Learned estimates of DFT results for possibly hypothetical materials (not first-principles results):

[an ML model of a dielectric-dependent hybrid+SOC] β-Al0.5In0.25Ga1.25O3/β-Al0.75Ga1.25O3 on β-Al1.25Ga0.75O3(010) (remark: this method failed a lab check): electron barrier from the first layer into the second layer = 0.66 eV
[ML-r2SCAN+rVV10] amorphous B46La33Si21 oxide (remark: a learned potential made the glass): volumetric mass density = 4.00 g/cm3
[ML-DFT-PBEsol] La11Se12In4 (No. 81): compression modulus = 60 GPa
[ML-DFT-r2SCAN] vanadium cobalt sulfide V5CoS2 (No. 115): predicted E_gap = 0.00 eV